These calculated values have been blurred a little, so none is exact.

The approximate r2SCAN meta-GGA number for the migration barrier ΔE_m in all three dimensions (upper limit) of Pd interstitial migration in SiC (carborundum) (P6_3mc, 4H, q=0) is 1.7 eV.
Modelling vanadium interstitial migration in SnO2 (tin(IV) oxide) (P4_2/mnm, rutile, q=+4, unpaired electrons: 1) with approximate r2SCAN meta-GGA, one finds that the migration barrier ΔE_m in all three dimensions (upper limit) is 1.60 eV.
The migration barrier ΔE_m in all three dimensions (upper limit) obtained with approximate r2SCAN meta-GGA for Zr interstitial migration in SnO2 (tin(IV) oxide) (P4_2/mnm, rutile, q=+4) is about 1.7 eV.
Applied to He migration by the interstitial mechanism in NiSi (Pnma, orthorhombic), approximate r2SCAN meta-GGA gives the migration barrier ΔE_m in all three dimensions (upper limit) as 1.3 eV.
Here the migration barrier ΔE_m in all three dimensions (upper limit) for S migration by the interstitial mechanism in YF3 (Pnma, orthorhombic, charge -2) is given by approximate r2SCAN meta-GGA as about 1.2 eV.
We report the approximate r2SCAN meta-GGA migration barrier ΔE_m in all three dimensions (upper limit) for Sb migration by the interstitial mechanism in GaN (P63mc, wurtzite, charge +3) (remark: In r2SCAN another form that isn't compact lies up to 0.1 eV below the one that the barrier counts from) as about 2.6 eV.
For Ru interstitial migration in ZnO (zinc monoxide) (P6_3mc, wurtzite, q=+2) (remark: At the highest saddle the closed shell isn't the lowest electronic state; If the spin changes on the way, to 4 unpaired electrons, the barrier in r2SCAN in the smaller cell could be as low as 1.13 eV; If the spin changes on the way, to 2 unpaired electrons, the barrier in r2SCAN could be as low as 1.01 eV; If the spin changes on the way, to 2 unpaired electrons, the barrier in HSE06 could be as low as 1.35 eV), we find the approximate r2SCAN meta-GGA migration barrier ΔE_m in all three dimensions (upper limit) to be about 2.2 eV.
For Ca interstitial migration in TiO2 (titanium(IV) oxide) (P4_2/mnm, rutile, q=+2) (remark: The test that the top is a first-order saddle didn't settle), the migration barrier ΔE_m in all three dimensions (upper limit) expected from approximate r2SCAN meta-GGA is about 1.9 eV.
Evaluating the migration barrier ΔE_m in all three dimensions (upper limit) for Mo interstitial migration in TiO2 (titanium(IV) oxide) (P4_2/mnm, rutile, q=+6) (remark: r2SCAN's barrier changed by +0.97 eV from the smaller supercell to the larger, so it may not be converged in the cell's size) with approximate r2SCAN meta-GGA gives about 1.20 eV.
The approximate r2SCAN meta-GGA migration barrier ΔE_m in all three dimensions (upper limit) for Mn migration by the interstitial mechanism in SnO (P4/nmm, tetragonal, charge +2, unpaired electrons: 5) is about 0.85 eV.
Here the migration barrier ΔE_m in all three dimensions (upper limit) for S interstitial migration in SiC (carborundum) (P6_3mc, 4H, q=0) is given by approximate r2SCAN meta-GGA as 1.74 eV.
Modelling Au interstitial migration in YOF (yttrium oxide fluoride) (R-3m, rhombohedral, q=+1) with approximate r2SCAN meta-GGA, one finds that the migration barrier ΔE_m in all three dimensions (upper limit) is about 2.34 eV.
Entry for vacancy-assisted diffusion of substitutional S on O sites in Y3Al5O12 (yttrium aluminium garnet) (Ia-3d, garnet, q=0) (remark: At the highest saddle the closed shell isn't the lowest electronic state): approximate r2SCAN meta-GGA migration barrier ΔE_m in all three dimensions (upper limit) = 3.85 eV.
Property: upper limit of the migration energy within the (0 1 0) plane; system: Ge interstitial migration in ordered Hf0.5Zr0.5O2 (Pc, ordered ferroelectric, q=+4); approximate r2SCAN meta-GGA value: 2.83 eV.
